| Compound | Method | Remark | Result |
|---|---|---|---|
| glassy LaSiTiOxNy (La:Si:Ti = 51:47:2, O:N = 65:35) | ML-HSE | a learned potential made the glass | predicted bandgap with tail states 3.96 eV |
| glassy Si0.15Se0.47S0.38 | ML-HSE | a learned potential made the glass | predicted E_g excluding tail states 2.73 eV |
| glassy Ge0.16Si0.28Te0.18S0.38 | ML-HSE | a learned potential made the glass | predicted E_g excluding tail states 2.26 eV |
| amorphous Al11As6Se70S13 | ML-HSE | a learned potential made the glass | predicted E_g excluding tail states 2.11 eV |
| glassy Si0.66Al0.28Sc0.06O1.83 | ML-r²SCAN | a learned potential made the glass | predicted bandgap with tail states 4.49 eV |
| glassy Ge0.15As0.44Se0.41 | ML-HSE | a learned potential made the glass | predicted E_g excluding tail states 1.96 eV |
| amorphous La36Al33Ta15Mg16 oxide | ML-r²SCAN | a learned potential made the glass | predicted bandgap with tail states 4.13 eV |
| glassy Si0.2Te0.49S0.31 | ML-r²SCAN+D3 | a learned potential made the glass | predicted E_g excluding tail states 1.38 eV |